Machine-learning estimates, not calculations

compound & symmetry & system & method & remark & result \\
\hline
HfO2 & Pca21 & substitutional potassium on the hafnium sublattice paired with an oxygen atom at an interstitial site & surrogate HSE06 & - & binding energy (attraction positive) for K_Hf(0) + O_i(0) → K_Hf–O_i(0) 1.59 eV \\
4H-SiC & - & one Pt atom in place of a host C atom adjacent to the C monovacancy & surrogate HSE06 & shallow levels aren't counted & +2/+1 level, VBM-referenced 1.06 eV \\
ZnSe & - & Mo_i^0, zinc-blende & ML-r2SCAN & - & rate-limiting migration barrier 0.91 eV \\
hexagonal BN & - & tin replacing a boron atom paired with a W_B substitution & ML-HSE06 & - & binding energy associated with Sn_B(-1) + W_B(0) → Sn_B–W_B(-1) 1.09 eV \\
quartz (SiO2) & P3221 & nearest-neighbor pair of Zr replacing a Si atom and O replacing a Si atom & ML-HSE06 & - & reaction energy gain for O_Si(-1) + Zr_Si(0) → O_Si–Zr_Si(-1) 1.43 eV \\
cubic Sc2O3 & Ia-3 & Sr_Sc-Be_i complex & ML-HSE06 & shallow levels aren't counted & +1/-1 level, VBM-referenced 4.93 eV \\
diamond-cubic Ge & Fd-3m & substitutional Sb on the Ge site immediately neighbouring the Au_Ge substitutional defect & ML-estimated HSE06 & - & binding energy (positive if they attract) (Fermi level at mid-gap) 0.54 eV \\
wurtzite AlN & - & Li at a site normally held by Al with an extra Ni atom between lattice sites as its nearest neighbour & estimated HSE06 & - & complex binding energy with E_F at mid-gap 1.95 eV \\
rock-salt MgO & - & 1NN complex of one C atom in place of a host O atom with substitutional Hf on the Mg site & ML-predicted HSE06 & - & neutral binding energy 6.25 eV \\
GaN & - & vacancy-assisted Cl on N sites (with V_N) [+1], wurtzite & ML-estimated HSE06 & - & rate-limiting migration barrier 4.42 eV \\
diamond & - & interstitial Cr atom as a nearest neighbour of Si occupying one C site & surrogate HSE06 & - & binding energy (positive if they attract) (Si_C(0) + Cr_i(0) → Si_C–Cr_i(0)) 0.79 eV \\
zinc-blende GaP & F-43m & extra, interstitial H atom beside Ti in place of one Ga atom & estimated HSE06 & shallow levels aren't counted & ε(0/-1) − E_V 1.65 eV \\